Calculated results with some random noise added

{"formula": "α-alumina", "case": "aluminum-site yttrium adjacent to aluminum-site zinc", "xc": "approximate HSE06", "binding energy E_b (positive if bound) for (Y_Al-Zn_Al)^+ formed from Y_Al^0 + Zn_Al^+ [eV]": 0.08}
{"formula": "monoclinic hafnium oxide", "sg": "P2_1/c", "case": "hafnium-site aluminum adjacent to oxygen-site nitrogen", "xc": "approximate HSE06", "(3+/2+) thermodynamic transition level above the valence band edge [eV]": 0.98}
{"formula": "monoclinic IGZO (InGaZnO4)", "sg": "P2/m", "case": "gallium-site aluminum adjacent to interstitial fluorine, atomically ordered alloy", "xc": "approximate HSE06", "remark": "Al_Ga–F_i can rearrange into a lower defect; F_i can rearrange into a lower defect", "binding energy E_b (positive if bound) for (Al_Ga-F_i)^2+ formed from Al_Ga^0 + F_i^2+ [eV]": 0.3}
{"formula": "hexagonal gallium nitride", "case": "gallium-site cadmium adjacent to gallium-site germanium", "xc": "approximate HSE06", "(+/0) thermodynamic transition level above the valence band edge [eV]": 0.39}
{"formula": "alpha-quartz silica", "sg": "P3_221", "case": "oxygen-site nitrogen adjacent to interstitial copper", "xc": "approximate HSE06", "binding energy E_b (positive if bound) for (N_O-Cu_i)^2+ formed from N_O^0 + Cu_i^2+ [eV]": 0.84}
{"formula": "monoclinic ordered Hf0.5Zr0.5O2", "sg": "Pc", "case": "oxygen self-interstitial, atomically ordered alloy", "xc": "approximate HSE06", "(0/2-) thermodynamic transition level below the conduction band edge [eV]": 3.8}
{"formula": "HfSiO4", "sg": "I41/amd", "case": "Si vacancy", "xc": "approximate HSE06", "remark": "v_Si(+2) can rearrange into a lower defect; the host may rearrange around v_Si(+2); v_Si(0) can rearrange into a lower defect; v_Si can rearrange into a lower defect", "(2+/0) thermodynamic transition level above the valence band edge [eV]": 0.66}
{"formula": "monoclinic zirconia", "case": "zirconium-site magnesium adjacent to zirconium-site titanium", "xc": "approximate HSE06", "remark": "the host may rearrange around Mg_Zr–Ti_Zr(+1)", "(+/0) thermodynamic transition level above the valence band edge [eV]": 0.42}
{"formula": "diamond cubic Si", "sg": "Fd-3m", "case": "Al on Si's site next to interstitial Si", "xc": "approximate HSE06", "remark": "Al_Si–Si_i(+1) has rearranged away from the named sites", "binding energy E_b (positive if bound) for E_F = E_v + E_g/2 [eV]": 2.26}
{"formula": "2H-tungsten diselenide", "case": "tungsten-site tantalum adjacent to a tungsten vacancy", "xc": "approximate HSE06", "(-/2-) thermodynamic transition level above the valence band edge [eV]": 0.59}
{"formula": "C", "sg": "Fd-3m", "case": "Mn migration by the interstitial mechanism, diamond-cubic, charge +1", "xc": "approximate HSE06", "migration barrier in all three dimensions [eV]": 2.35}
{"formula": "wurtzite aluminum nitride", "case": "aluminum-site magnesium adjacent to nitrogen-site oxygen", "xc": "approximate HSE06", "binding energy E_b (positive if bound) for neutral defects [eV]": 5.83}
{"formula": "c-boron nitride", "case": "boron-site magnesium adjacent to interstitial hydrogen", "xc": "approximate HSE06", "binding energy E_b (positive if bound) for (Mg_B-H_i)^2- formed from Mg_B^- + H_i^- [eV]": 0.12}
{"formula": "beta-Si3N4", "sg": "P63/m", "case": "C on N's site next to C on Si's site", "xc": "approximate HSE06", "(+/0) thermodynamic transition level above the valence band edge [eV]": 0.79}
{"formula": "fcc rhodium", "sg": "Fm-3m", "case": "migration of the W_Rh–V_Rh pair", "xc": "approximate r2SCAN", "migration barrier in all three dimensions [eV]": 2.42}
{"formula": "hexagonal lanthanum oxide", "sg": "P-3m1", "case": "lanthanum-site aluminum adjacent to an oxygen self-interstitial", "xc": "approximate HSE06", "binding energy E_b (positive if bound) for (Al_La-O_i)^+ formed from Al_La^+ + O_i^0 [eV]": 0.21}
{"formula": "Nb", "sg": "Im-3m", "case": "N migration by the interstitial mechanism, bcc", "xc": "approximate r2SCAN", "migration barrier in all three dimensions [eV]": 1.22}
{"formula": "GeO2", "sg": "P3121", "case": "Mg migration by the interstitial mechanism, α-quartz, charge +2", "xc": "approximate r2SCAN", "migration barrier E_m in the [0 0 1] direction [eV]": 0.09}
{"formula": "bulk 2H-tungsten disulfide", "sg": "P6_3/mmc", "case": "interstitial lanthanum (La_i) diffusion, q = +3", "xc": "approximate r2SCAN", "remark": "r2SCAN's barrier changed by -0.44 eV from the smaller supercell to the larger, so it may not be converged in the cell's size", "2D migration barrier in the (0 0 1) plane [eV]": 1.7}
{"formula": "MgO", "sg": "Fm-3m", "case": "Zr migration by the interstitial mechanism, rock-salt, charge +2, unpaired electrons: 2", "xc": "approximate r2SCAN", "remark": "In r2SCAN a form with the displaced host atom further from the guest, or the host further rearranged, lies up to 0.6 eV below the lowest compact form; If the spin changes on the way, to 0 unpaired electrons, the barrier in r2SCAN could be as low as 0.55 eV; If the spin changes on the way, to 0 unpaired electrons, the barrier in HSE06 could be as low as 0.45 eV", "migration barrier in all three dimensions [eV]": 1}
{"formula": "3C-silicon carbide", "sg": "F-43m", "case": "interstitial chlorine (Cl_i) diffusion, q = -1", "xc": "approximate HSE06", "remark": "At the lowest form or the saddle a carrier is only weakly bound, and spreads over much of the supercell", "migration barrier in all three dimensions [eV]": 1.37}
{"formula": "molybdenite (molybdenum disulfide)", "sg": "P6_3/mmc", "case": "molybdenum-site tantalum adjacent to a molybdenum vacancy", "xc": "approximate HSE06", "binding energy E_b (positive if bound) for (Ta_Mo-V_Mo)^- formed from Ta_Mo^- + V_Mo^0 [eV]": 0.42}
{"formula": "cubic Y2O3", "sg": "Ia-3", "case": "vacancy of O next to interstitial H", "xc": "approximate HSE06", "remark": "the atom fills the vacancy", "binding energy E_b (positive if bound) for (V_O-H_i)^+ formed from V_O^2+ + H_i^- [eV]": 2.5}
{"formula": "tetragonal strontium titanate", "sg": "I4/mcm", "case": "oxygen–titanium divacancy", "xc": "approximate HSE06", "remark": "sensitive to the host's soft mode; the perfect host can distort, which the reference lacks; the host may rearrange around v_O–v_Ti(+1)", "(+/2-) thermodynamic transition level above the valence band edge [eV]": 1.17}
{"formula": "α-calcium fluoride", "case": "calcium divacancy", "xc": "approximate HSE06", "remark": "the host may rearrange around v_Ca–v_Ca(-1); the host may rearrange around v_Ca–v_Ca(-2)", "(-/2-) thermodynamic transition level below the conduction band edge [eV]": 7.89}
{"formula": "alpha-germanium", "case": "substitutional boron dopant adjacent to a substitutional boron dopant", "xc": "approximate HSE06", "binding energy E_b (positive if bound) for (B_Ge-B_Ge)^2- formed from B_Ge^- + B_Ge^- [eV]": -0.46}
{"formula": "zircon-type ZrSiO4", "case": "oxygen–zirconium divacancy", "xc": "approximate HSE06", "remark": "the host may rearrange around v_O–v_Zr(+2); v_O–v_Zr(+2) may not be converged; the host may rearrange around v_Zr(0)", "binding energy E_b (positive if bound) for (V_O-V_Zr)^2+ formed from V_O^2+ + V_Zr^0 [eV]": 1.97}
{"formula": "zinc-blende boron arsenide", "sg": "F-43m", "case": "interstitial helium (He_i) diffusion, q = 0", "xc": "approximate r2SCAN", "migration barrier in all three dimensions [eV]": 0.81}
{"formula": "cuprite cuprous oxide", "sg": "Pn-3m", "case": "interstitial cobalt (Co_i) diffusion, q = 0, unpaired electrons: 3", "xc": "approximate r2SCAN", "remark": "The search reached its limit of time before it had tried every likely hop, so a lower path is likelier than usual; Not every hop of the path was converged in the final supercell", "migration barrier in all three dimensions [eV]": 0.85}
{"formula": "bixbyite indium oxide", "sg": "Ia-3", "case": "indium-site silicon adjacent to interstitial fluorine", "xc": "approximate HSE06", "remark": "Si_In–F_i(0) is lower with its parts further apart; Si_In–F_i can rearrange into a lower defect; F_i can rearrange into a lower defect", "binding energy E_b (positive if bound) for (Si_In-F_i)^0 formed from Si_In^+ + F_i^- [eV]": 0.57}
{"formula": "LaAlO3", "sg": "R-3c", "case": "Hf migration by the interstitial mechanism, rhombohedral, charge +4", "xc": "approximate r2SCAN", "remark": "In r2SCAN a form with the displaced host atom further from the guest, or the host further rearranged, lies up to 0.5 eV below the lowest compact form", "migration barrier in all three dimensions [eV]": 2.75}